However they are worded, all statements below give machine-learned estimates of the named method's results, not calculations or measurements. Some random noise has been added.

ML-DFT (r2SCAN) | the NiAl(110)-on-rock salt-structured HfN(001) interface carrying Cr at a coverage of 0.56 ML (remark: not checked against measurements) | relaxed separation energy per unit area | 2.73 J/m²
System: Au(111) on ζ-Fe2N-structured W<sub>2</sub>C(111) with a sheet density of 3.1e14 B atoms per cm² between them (remark: not checked against measurements); functional: ML-DFT (r2SCAN); work of separation (relaxed, with the impurity staying on whichever surface gives the lower energy): 2.0 J/m².
Estimated relaxed work of adhesion for the Ru(0001)/TaN(10-10) (tungsten carbide type) interface after the addition of a sheet density of 1.3e15 B atoms per cm² (remark: not checked against measurements) (ML-DFT (r2SCAN)): 2.8 J/m².
Going by ML-r2SCAN+rVV10, the relaxed separation work (lower of the values for leaving the impurity on the film or on the substrate) for a film of Ga(010) on rhombohedral trifluoride-structured AlF<sub>3</sub>(10-10) with 12.5 P atoms per square nanometre at the interface (remark: this method failed a lab check: a work of adhesion's change between two substrates) should be about 0.29 J/m².
Turning to Sn(100) deposited over H at 1.30 monolayer coverage on Si-terminated 312 MAX-structured Ti<sub>3</sub>SiC<sub>2</sub>(0001) (remark: this method has passed no lab check, and failed one on pairs that react), the ML-r2SCAN+rVV10 work of adhesion (energy per area to part the interface into relaxed surfaces, leaving the impurity where the energy is lower) amounts to 0.6 J/m².
For reference, the ML-DFT (r2SCAN) relaxed film-substrate work of separation for the Os(0001)/ZrO2-terminated cubic perovskite-structured BaZrO<sub>3</sub>(001) interface after the addition of O impurities at 1.2e15 cm⁻² (remark: not checked against measurements) is about 0.4 J/m².
